These calculated values have been blurred a little, so none is exact

## Ga2O3 (C2/m), Mo migration by the interstitial mechanism, β-phase, charge +2, unpaired electrons: 2
approximate r2SCAN results
remark: In r2SCAN a form with the displaced host atom further from the guest, or the host further rearranged, lies up to 0.3 eV below the lowest compact form
hopping barrier for long-range diffusion (along [0 1 0]): 0.59 eV

## polar orthorhombic HfO2, fluorine atom occupying an oxygen site paired with a Mg_Hf substitution
approximate HSE06 results
-1/-3 level, VBM-referenced: 5.65 eV

## m-ZrO2, single Zr vacancy adjacent to substitutional Hf on the Zr site
approximate HSE06 results
remark: the host may rearrange around Hf_Zr–v_Zr(-1); Hf_Zr–v_Zr can rearrange into a lower defect; the host may rearrange around v_Zr(-1); v_Zr can rearrange into a lower defect
binding energy of the complex formed via Hf_Zr(0) + v_Zr(-1) → Hf_Zr–v_Zr(-1): 0.06 eV

## rhombohedral LaAlO3, single La vacancy and a single Si atom replacing Al side by side
approximate HSE06 results
remark: the host may rearrange around Si_Al–v_La(0)
neutral complex dissociation energy: 4.94 eV

## 4H-SiC, Si atom occupying a C site
approximate HSE06 results
ε(+1/0) above the valence band maximum: 0.11 eV

## wurtzite AlN, substitutional Mn on the Al sublattice
approximate HSE06 results
+2/+1 transition level relative to the CBM (downward): 4.74 eV

## hafnon, HfSiO4, first-neighbour pair formed by the O vacancy and a vacancy left by a missing O atom
approximate HSE06 results
transition level above valence band (-2/-3): 6.65 eV

## C (Fd-3m), Al_C-C_i pair
approximate HSE06 results
binding energy for Al_C(-1) + C_i(0) → Al_C–C_i(-1): 1.31 eV

## alpha-quartz SiO2 (P3221), single O vacancy and S on the O sublattice side by side
approximate HSE06 results
reaction energy gain for S_O(0) + v_O(0) → S_O–v_O(0): 0.66 eV

## θ-Al2O3, Ga occupying one Al site next to Si substituting for Al
approximate HSE06 results
binding energy associated with Ga_Al(0) + Si_Al(+1) → Ga_Al–Si_Al(+1): -0.09 eV

## silicon, Au on Si's site next to interstitial C
approximate HSE06 results
remark: Au_Si–C_i(-1) can rearrange into a lower defect; Au_Si–C_i can rearrange into a lower defect
-1/-2 level, VBM-referenced: 1.13 eV

## Hf0.5Zr0.5O2 in hafnia's polar orthorhombic form, with Hf and Zr in alternate (001) planes, titanium substituting for hafnium beside nitrogen substituting for oxygen
approximate HSE06 results
association energy for N_O(-1) + Ti_Hf(-2) → N_O–Ti_Hf(-3): -0.92 eV